Output of a DFT surrogate for known or invented materials (not simulated directly)

At the ML-r²SCAN level, Sr$_2$NdMgBiO$_7$ in Cc, #9 (remark: without LO-TO splitting) shows an ω$_{max}$(Γ) of 649 1/cm.

At the ML-HSE06 on a learned potential's paths level, migration of the C interstitial in C$_6$H$_4$Cl$_2$O$_2$ in P2$_1$/c, #14 (ion charge: 2, path: the easiest) shows a migration energy barrier of 0.70 eV.